Machine-learning estimates, not calculations

{"formula": "hexagonal WC(10-10)/tetragonal Mo5Ge3(110)", "xc": "estimated r2SCAN+rVV10", "work of separation per unit area [J m-2]": 4.33}
{"formula": "face-centered cubic Th(111)/B1 ErAs(100)", "xc": "estimated r2SCAN+rVV10", "work of separation per unit area [J m-2]": 1.82}
{"formula": "tetragonal TiAlN2(001) [rock salt (100)]/hexagonal YGa2(0001)", "xc": "estimated r2SCAN+rVV10", "work of separation per unit area [J m-2]": 2.13}
{"formula": "orthorhombic VB(001)/H-phase Ti2AlN(0001)", "xc": "estimated r2SCAN+rVV10", "work of separation per unit area [J m-2]": 5.1}
{"formula": "cubic Ir(111)/orthorhombic YSi(111)", "xc": "estimated r2SCAN+rVV10", "work of separation per unit area [J m-2]": 4.09}
{"formula": "rhombohedral PdCoO2(01-15)/body-centered cubic W(100)", "xc": "estimated r2SCAN+rVV10", "work of separation per unit area [J m-2]": 4.45}
{"formula": "tetragonal Mo2B(001)/monoclinic ZrTe3(001)", "xc": "estimated r2SCAN+rVV10", "work of separation per unit area [J m-2]": 2.55}
{"formula": "trirutile-type Bi2MgO6(100)/orthorhombic ScAlN2(010) [wurtzite (10-10)]", "xc": "estimated r2SCAN+rVV10", "work of separation per unit area [J m-2]": 3}
{"formula": "cubic SrCl2(110)/trigonal SrMg2N2(10-11)", "xc": "estimated r2SCAN+rVV10", "work of separation per unit area [J m-2]": 0.4}
{"formula": "orthorhombic Cu3Ge(100)/B2 TmTl(111)", "xc": "estimated r2SCAN+rVV10", "work of separation per unit area [J m-2]": 2.18}
{"formula": "P21/m Ir4Si5(100) on P63/mmc Ta2GaC(0001)", "xc": "estimated r2SCAN+rVV10", "work of separation per unit area [J m-2]": 4.11}
{"formula": "cubic NaBr(110)/half-Heusler ZrCoBi(110)", "xc": "estimated r2SCAN+rVV10", "work of separation per unit area [J m-2]": 0.97}
{"formula": "Y(0001)–LaPO4(010) (monazite structure) interface", "xc": "estimated r2SCAN+rVV10", "remark": "this method failed a lab check: a work of adhesion's change between two substrates", "interface separation energy [J m-2]": 0.98}
{"formula": "Al(111)–Sb2O3(100) (valentinite structure) interface", "xc": "estimated r2SCAN+rVV10", "remark": "this method failed a lab check: a work of adhesion's change between two substrates", "interface separation energy [J m-2]": 0.27}
{"formula": "cubic YZn(110)/tetragonal NbAs(001)", "xc": "estimated r2SCAN+rVV10", "work of separation per unit area [J m-2]": 3.41}
{"formula": "cubic K2PdCl6(110)/cubic AlAs(110)", "xc": "estimated r2SCAN+rVV10", "work of separation per unit area [J m-2]": 0.8}